Estimates for ideal, clean interfaces

| Compound | Functional | Remark | Work of separation per unit area [J m-2] |
|---|---|---|---|
| Fm3̄m Pb (100) on Fm3̄m Ca (100) | surrogate r2SCAN+rVV10 | - | 1.36 |
| Cmcm YGe (010) on R3̄m PtCoO₂ (011̄2) | surrogate r2SCAN+rVV10 | - | 2.69 |
| Pm3̄m LiTl (110) on P4/mmm TiAl (101) | surrogate r2SCAN+rVV10 | - | 1.88 |
| F-43m AgI(110) on P63/mmc CuScO2(10-10) | surrogate r2SCAN+rVV10 | - | 0.32 |
| P6₃/mmc TaS₂ (0001) on Cmcm Ta₃N₅ (110) | surrogate r2SCAN+rVV10 | this method failed a lab check: work of separation | 0.75 |
| P3̄m1 Ta₂C (011̄1) on Pm3̄m SrZrO₃ (110) | surrogate r2SCAN+rVV10 | this method failed a lab check: work of separation | 1.8 |
| Pm3̄m LaSn₃ (100) on I4̄2d SiO₂ (001) | surrogate r2SCAN+rVV10 | this method failed a lab check: work of separation | 2.09 |
| I4/mmm Th₂N₂Te (101) on Fm3̄m KF (100) | surrogate r2SCAN+rVV10 | - | 0.69 |
| Pnma Ru₂Si (001) on I4̄2d CuBSe₂ (101) | surrogate r2SCAN+rVV10 | this method failed a lab check: work of separation | 2.36 |
| P6₃/mmc Ti₂AlC (0001) on Fm3̄m YH₂ (110) | surrogate r2SCAN+rVV10 | - | 1.89 |
| I4/mmm TiAl3(001) on R-3m RbNdO2(10-14) | surrogate r2SCAN+rVV10 | this method failed a lab check: work of separation | 1.28 |
| P6/mmm LaGa₂ (101̄1) on P6₃/mmc Hf (0001) | surrogate r2SCAN+rVV10 | - | 2.83 |
| Fm3̄m HfO₂ (111) on Fm3̄m LiCl (100) | surrogate r2SCAN+rVV10 | - | 0.33 |
| Pm3̄m SrMg (111) on F4̄3m InP (110) | surrogate r2SCAN+rVV10 | this method failed a lab check: work of separation | 1.51 |
| Im3̄m V (110) on P6₃/mmc Mg (0001) | surrogate r2SCAN+rVV10 | - | 2.61 |
| Pm3̄m LaB₆ (111) on Pnma Ni₃B (010) | surrogate r2SCAN+rVV10 | - | 3.52 |
| I4/mmm Sr₂ZnN₂ (110) on R3̄m CsICl₂ (011̄2) | surrogate r2SCAN+rVV10 | - | 0.37 |
| Fm3̄m YSb (100) on I4̄2d MgSiAs₂ (101) | surrogate r2SCAN+rVV10 | this method failed a lab check: work of separation | 0.79 |
| C2/m TaAs₂ (101̄) on Fm3̄m Rh (110) | surrogate r2SCAN+rVV10 | - | 3.43 |
| P6₃/mmc Ti (101̄1) on I4/mmm Ba₂ZrO₄ (110) | surrogate r2SCAN+rVV10 | this method failed a lab check: work of separation | 1.91 |
| Fm3̄m La (100) on Pm3̄m ErMg (100) | surrogate r2SCAN+rVV10 | - | 2.04 |
| Imma BaAg₂ (011) on Cmcm SrSn (001) | surrogate r2SCAN+rVV10 | - | 1.27 |
| Fm3̄m CaSe (100) on P3̄m1 CaZn₂As₂ (0001) | surrogate r2SCAN+rVV10 | - | 0.58 |
| P6₃/mmc Ru (0001) on Pm3̄m CoAl (100) | surrogate r2SCAN+rVV10 | - | 5.28 |